Machine-learning estimates, not calculations

crystal	symmetry	system	theory	result
wurtzite AlN	P63mc	Zr on Al's site next to interstitial Co	estimated HSE	binding energy (positive if they attract) (between neutral defects) 1.15 eV
HfZrO4	Pc, No. 7	Fe_i-N_O pair, ordered alloy phase	ML-predicted HSE	binding energy (positive if they attract) (Fermi level at mid-gap) 0.88 eV
alpha-Al2O3	-	N_i-Y_Al pair	estimated HSE	binding energy (positive if they attract) (Y_Al(+1) + N_i(+2) → Y_Al–N_i(+3)) 0.3 eV
3C-SiC	F-43m, No. 216	Sn_Si-C_Si pair	ML-estimated HSE	binding energy (positive if they attract) (Fermi level at the conduction band's bottom) 0.16 eV
diamond cubic Si	Fd-3m	S on Si's site next to interstitial Co	ML-HSE	binding energy (positive if they attract) (S_Si(0) + Co_i(0) → S_Si–Co_i(0)) 0.98 eV
monoclinic ZrO2	P2_1/c, No. 14	F_O-Ba_Zr pair	surrogate HSE	binding energy (positive if they attract) (between neutral defects) 4.1 eV
diamond-cubic Ge	-	Si_Ge-Cl_Ge pair	surrogate HSE	binding energy (positive if they attract) (Cl_Ge(+1) + Si_Ge(0) → Cl_Ge–Si_Ge(+1)) 0.26 eV
monoclinic HfO2	P2_1/c, No. 14	Sn_Hf-N_O pair	ML-HSE	binding energy (positive if they attract) (N_O(+2) + Sn_Hf(0) → N_O–Sn_Hf(+2)) 0.39 eV